# Output of a DFT surrogate for known or invented materials (not calculations)

Crystal & Space group & Theory & Estimated VBM–CBM gap [eV] \\
\hline
PaNbO5 & Cmce & ML-HSE06 & 3.90 \\
Mg2HgSe3 & Cmc21 & ML-HSE06 & 2.31 \\
C32H36N2 & P-1 & an ML model of an optimally tuned hybrid with spin-orbit coupling & 4.51 \\
LiGaGeS4 & I-4 & ML-DD-r2SCANH with spin-orbit coupling & 4.47 \\